Source of all values: a machine-learned model estimating the named method's output, not calculations or measurements. Some random noise has been added.

Applied to the O interstitial immediately neighbouring the Si vacancy in orthorhombic Si2N2O, ML-estimated HSE06 gives the pair stabilization energy (energy saved by combining two neutral defects into a neutral complex) as about 4.4 eV.
For the interstitial trapping energy for a vacancy decorated with four N on adjacent substitutional sites in silicon after capturing interstitial vanadium (remark: all defects neutral), the ML-estimated HSE06 value is -0.02 eV.
Note that the ML-estimated HSE06 neutral complex binding energy for the 1NN complex of the N interstitial with the Fe_i defect in wurtzite BeO is about 5.5 eV.
This section concerns the 1NN complex of Bi at a site normally held by Si with the Ru-on-Si substitution in Si (Fd-3m), whose neutral complex binding energy in ML-estimated HSE06 is 1.58 eV.
The ML-estimated HSE06 functional places the trapping energy (energy released when the neutral cluster binds one more neutral interstitial) for the defect in Si (Fd-3m) made by adding an extra Al atom between lattice sites to a complex of one vacancy and two Zn on adjoining lattice sites at about 3.89 eV.
According to ML-estimated HSE06, the binding energy (separated minus paired, all defects neutral) for a complex of an interstitial Al atom and Sb on the Ge sublattice at nearest-neighbour separation in quartz-type GeO2 equals 1.93 eV.
Modelling a defect pair in ZnTe with Cl at an interstitial site next to the Nb_i defect (remark: all defects neutral) with ML-estimated HSE06, one finds that the binding energy is 2.8 eV.
The ML-estimated r2SCAN value of the relaxed separation work (lower of the values for leaving the impurity on the film or on the substrate) for the Cu(111)/LiNbO3(11-20) (lithium niobate structure) interface with 0.20 ML of B (remark: not checked against measurements) is about 1.0 J/m2.
According to ML-estimated r2SCAN, the segregation energy per dopant atom for the amorphous Y0.6B0.4O1.5/Si(001) interface with the Te-on-Si substitution (remark: an idealized interface; a learned potential made the glass) equals -1.1 eV.
The ML-estimated HSE06 number for the pair binding energy (energy of the isolated neutral defects minus that of the neutral pair) of Bi at a site normally held by Si in the first coordination shell of Zn at a site normally held by Si in SiGe is 1.4 eV.
The entry for Cr(110) bonded to N-ended Ti3AlN(001) (antiperovskite structure) with 1.4e15 atoms/cm² of H in between (remark: not checked against measurements) records the ML-estimated r2SCAN relaxed film-substrate work of separation as 2.5 J/m2.
ML-estimated HSE06 neutral binding energy (referenced to the two isolated neutral defects, positive if pairing is favoured) for the Cl interstitial and Pd at an interstitial site on neighbouring sites in GaP (F-43m): 1.2 eV.
Density functional theory with ML-estimated HSE06 puts the total association energy (energy released when the vacancy and all dopants come together, all species neutral) for the vacancy-centred AlB2V cluster in germanium at about 0.3 eV.
The ML-estimated r2SCAN data give the relaxed adhesion energy (work per area to split the interface, minimized over which surface keeps the impurity) for the interface between Cd(0001) and β-gallia-type Al2O3(100) containing a sheet density of 3.1e14 Ti atoms per cm² (remark: not checked against measurements) as about 0.2 J/m².
The value we adopt for the ML-estimated r2SCAN separation energy per unit area (after relaxation, impurity kept on the side that minimizes the energy) of the interface between Sb(0001) and C-ended ζ-Fe2N-type W2C(110) containing 12.5 atoms/nm² of S (remark: not checked against measurements) is 0.1 J/m2.
In the case of one Te atom in place of a host S atom adjacent to one Mg atom in place of a host Mo atom in monolayer MoS2, the defect binding energy (pair and separate parts all uncharged, positive means bound) from ML-estimated HSE06 is about 1.0 eV.
Turning to Si (Fd-3m) containing interstitial Ti and a substitutional vanadium atom as nearest neighbours, the ML-estimated HSE06 pairing energy (isolated neutral defects minus neutral pair, positive if bound) amounts to 1.55 eV.
